Estimates, from a fitted model

# ML-estimated band gap [electron volts]; ML-estimated atomic volume [Å³/atom]; ML-estimated Debye characteristic temperature [kelvin]
Ge0.86Sn0.14S: 1.5 21.8 255
Zr0.99Hf0.01S0.97Se1.03: 1.4 23.9 240
FeGaYb2O6: 2.8 11.18 454
RbGe0.1I3Au0.9: 1.2 40.9 100
ZnCsAsSe4: 2.0 31.2 153
NdSc0.99In0.01O3: 5.6 12.88 519
Y2Ca3Si3O12: 6.7 12.62 602
DyHSe: 2.1 16.84 327
Sr2In2S5: 2.9 25.4 241
RuSeS: 1.1 15.98 456
CuGaCe3Te7: 0.77 30.5 189
lithium aluminum disulfide: 4.8 19.69 420
AuKBr4O12: 2.8 16.05 205
Sr2Zn2SeS3: 3.0 23.3 294
LiBa2Nb3O10: 3.4 13.65 412
Cs0.6Rb0.4InS2: 3.3 31.2 180
Sr0.97Eu0.03MgSnSe4: 2.0 28.6 207
Ca0.4Mg0.6CuO2 (P4/mmm): 1.4 10.70 511
CeErSe3: 1.1 25.9 228
Cu0.06Ag0.94AlSe2: 2.6 23.9 214
Al0.74In0.26N: 3.9 11.56 687
Sr2YInTe5: 1.4 33.6 181
CsIn0.2W1.8O6: 3.4 15.93 269
SnTiIn2O7: 3.5 11.58 480